Learned estimates of DFT results (not first-principles results)

ML-r2SCAN+rVV10 predicts that the Ir (111)/rock salt-type NbC (110) interface has a spacing of 2.0 Å.